Machine-learning estimates, not calculations

compound	space group	system	functional	result
monoclinic HfO2	-	single Ni interstitial adjacent to the Nb_Hf substitutional defect	ML-HSE06	binding energy for E_F pinned at the conduction band's bottom 0.21 eV
SiC	P63mc	Re migration by the interstitial mechanism, 4H, charge +3	ML-r2SCAN	kinetic barrier to long-range diffusion 2.46 eV
Al2O3	R-3c	Ta on the Al site paired with a Al vacancy carrying total charge -3, corundum	estimated r2SCAN	activation energy for migration 2.83 eV